{"compound": "BaNb4O6 (001) [P4/mmm] grown on GeTe (110) [Fm-3m], lattice match 3", "method": "ML-r2SCAN+rVV10", "remark": "this method failed a lab check", "work per unit area to separate the interface into two free surfaces [J/m2]": 0.79}
{"compound": "NbAs (001) [I41md] grown on LiCl (100) [Fm-3m]", "method": "ML-r2SCAN+rVV10", "remark": "this method failed a lab check", "work per unit area to separate the interface into two free surfaces [J/m2]": 0.71}
{"compound": "SmSI (0001) [R-3m] grown on NiSi (111) [Pnma]", "method": "ML-r2SCAN+rVV10", "remark": "this method failed a lab check", "work per unit area to separate the interface into two free surfaces [J/m2]": 0.42}
{"compound": "AlGaN2 (100) [Pmc21] [wurtzite (11-20)] grown on WSe2 (0001) [P63/mmc]", "method": "ML-r2SCAN+rVV10", "remark": "this method failed a lab check", "work per unit area to separate the interface into two free surfaces [J/m2]": 0.43}
{"compound": "Lu2Sn2O7 (110) [Fd-3m] grown on PtAs2 (110) [Pa-3]", "method": "ML-r2SCAN+rVV10", "remark": "this method failed a lab check", "work per unit area to separate the interface into two free surfaces [J/m2]": 0.89}
{"compound": "Nb21S8 (110) [I4/m] grown on BaSnF6 (01-12) [R-3]", "method": "ML-r2SCAN+rVV10", "remark": "this method failed a lab check", "work per unit area to separate the interface into two free surfaces [J/m2]": 2.40}
{"compound": "C2/m TaTe2(20-1) on P-62m NaO(0001)", "method": "ML-r2SCAN+rVV10", "remark": "this method failed a lab check", "work per unit area to separate the interface into two free surfaces [J/m2]": 0.52}
{"compound": "Al5C3N (0001) [P63/mmc] grown on Ba2PbO4 (001) [I4/mmm]", "method": "ML-r2SCAN+rVV10", "remark": "this method failed a lab check", "work per unit area to separate the interface into two free surfaces [J/m2]": 1.13}
{"compound": "MoN (10-10) [P63mc] grown on Na (110) [Im-3m]", "method": "ML-r2SCAN+rVV10", "remark": "this method failed a lab check", "work per unit area to separate the interface into two free surfaces [J/m2]": 1.37}
{"compound": "I4/mmm Cs2HgO2(001) on Pmc21 AlGaN2(010) [wurtzite (10-10)]", "method": "ML-r2SCAN+rVV10", "remark": "this method failed a lab check", "work per unit area to separate the interface into two free surfaces [J/m2]": 0.42}
{"compound": "HfO2 (101) [P42/nmc] grown on GdNbO4 (110) [C2/c]", "method": "ML-r2SCAN+rVV10", "remark": "this method failed a lab check", "work per unit area to separate the interface into two free surfaces [J/m2]": 1.68}
{"compound": "CuBSe2 (101) [I-42d] grown on ZrO2 (110) [Pca21]", "method": "ML-r2SCAN+rVV10", "remark": "this method failed a lab check", "work per unit area to separate the interface into two free surfaces [J/m2]": 1.09}